It is known that LiGaGe<sub>2</sub>Te<sub>6</sub> has an ML-estimated band gap energy of 1.3 electron-volts.
It is known that As<sub>2</sub>Se<sub>2.8</sub>Te<sub>0.2</sub> has an ML-estimated band gap energy of 2.0 electron-volts.
It is known that Rb2NaCoBr6 has an ML-estimated band gap energy of 2.3 electron-volts.
It is known that Sr<sub>2.97</sub>Ca<sub>0.03</sub>SbN has an ML-estimated band gap energy of 1.3 electron-volts.
It is known that TbNb<sub>0.9</sub>Ta<sub>0.1</sub>O<sub>4</sub> has an ML-estimated band gap energy of 4.8 electron-volts.
It is known that Cs6.93Rb0.07O (P-6m2) has an ML-estimated band gap energy of 2.0 electron-volts.
It is known that Mg0.9Ca0.1O (P63mc) has an ML-estimated band gap energy of 7.3 electron-volts.
It is known that Zn<sub>0.95</sub>Mg<sub>0.05</sub>Ga<sub>2</sub>O<sub>4</sub> has an ML-estimated band gap energy of 4.4 electron-volts.
It is known that Cd<sub>0.4</sub>Mn<sub>0.6</sub>Ga<sub>2</sub>Se<sub>4</sub> has an ML-estimated band gap energy of 2.7 electron-volts.
It is known that Tl1.9Ag0.1S has an ML-estimated band gap energy of 0.9 electron-volts.
It is known that Sr5Cd(In2Se5)3 has an ML-estimated band gap energy of 1.7 electron-volts.
It is known that DyP<sub>2</sub>NdO<sub>8</sub> (I4<sub>1</sub>/amd) has an ML-estimated band gap energy of 7.5 electron-volts.